# Approximate values from a learned model for known or invented materials (not first-principles results)

Crystal & Symmetry & Theory & Remark & Predicted band gap [eV] \\
\hline
K$_2$FeSi$_3$O$_9$ & P-1, triclinic & ML-HSE & - & 1.81 \\
CdCuHfS$_3$ (cadmium copper hafnium sulfide) & P2$_1$/m, monoclinic & ML-HSE & - & 0.00 \\
Cs2CdSnCl6 & Fm-3m & ML-HSE & - & 2.46 \\
Rb$_3$MgMnBr$_8$ (rubidium magnesium manganese bromide) & P3m1, trigonal & ML-HSE & - & 0.36 \\
SrMgSi$_2$F$_{12}$ & P-3, trigonal & ML-HSE & - & 10.07 \\
Y$_3$ScO$_6$ (yttrium scandium oxide) & Cmc2$_1$, orthorhombic & ML-HSE & - & 5.42 \\
Sr2Si & Fm-3m & ML-HSE & - & 0.79 \\
Cs$_3$NaTh$_2$S$_6$ (cesium sodium thorium sulfide) & C2/m, monoclinic & ML-HSE & - & 3.55 \\
WNI & Pmmn, orthorhombic & ML-HSE & - & 0.00 \\
LaGeSn$_3$ & Pna2$_1$, orthorhombic & ML-HSE & - & 0.00 \\
LiBaTa$_2$O$_6$F & Imma, orthorhombic & ML-HSE & - & 4.70 \\
CeTl$_3$F$_6$ & Fm$\bar{3}$m, #225 & ML-HSE & - & 2.48 \\
Mg$_4$HfN$_4$ (magnesium hafnium nitride) & P-3, trigonal & ML-HSE & - & 2.48 \\
NdBiOS2 & P4/nmm & ML-HSE & 4f levels left out & 1.18 \\
Cs$_2$Te$_2$Se & Pnma, orthorhombic & ML-GW (G₀W₀@r2SCAN) & - & 2.03 \\
SrLi$_3$ZnSn$_2$F$_{18}$ & Cm, monoclinic & ML-HSE & - & 2.08 \\
Al$_2$TeS$_2$ & C2/m, monoclinic & ML-HSE06+D3 & - & 2.31 \\
BaHg$_3$MgTe$_5$ (barium mercury magnesium telluride) & P3, trigonal & ML-HSE & - & 1.09 \\
Na$_8$Cd$_9$Te$_{15}$ (sodium cadmium telluride) & Cm, monoclinic & ML-HSE & - & 1.33 \\
Hf$_{13}$H$_{11}$N$_3$O & P-1, triclinic & ML-HSE & - & 0.00 \\
C$_6$H$_{14}$F$_4$N$_2$O$_2$Te & P-1, triclinic & ML-HSE & - & 5.76 \\
Pd(LuCo4)Co2 & P-31m & ML-HSE & - & 0.00 \\
RbNpPbS$_3$ (rubidium neptunium lead sulfide) & Cm, monoclinic & ML-HSE & - & 1.95 \\
Mg16Hf7ZrO32 & C2/m & ML-HSE & - & 5.80 \\